Machine-learning estimates, not calculations

compound	symmetry	system	theory	migration barrier [eV]
CaF2	Fm-3m	Ga(i) in charge state +3, fluorite-type	surrogate r2SCAN	1.92